| formula | space group | functional | remark | result |
|---|---|---|---|---|
| Ba0.5Pb0.5Zr0.25Ti0.75O3/La0.5Y0.5Al0.5Sc0.5O3 on SrTiO3(001) | - | an ML model of a dielectric-dependent hybrid with spin–orbit coupling | this method failed a lab check | VBO (Ba0.5Pb0.5Zr0.25Ti0.75O3 relative to La0.5Y0.5Al0.5Sc0.5O3) 0.94 eV |
| SrCoN3 | C2/m | ML-r2SCAN and HSE06 | - | ε(0) 10.3 |
| RaSr2AlO4F | I4/mcm | ML-r²SCAN | - | Tr(κL)/3 of the isotopically pure material at 300 K (BTE, r2SCAN functional) 3.2 W/(m·K) |
| amorphous Te69La31 oxide | - | ML-r2SCAN with HSE06's shift | a learned potential made the glass; this method failed a lab check | predicted Eg (Tauc) 3.78 eV |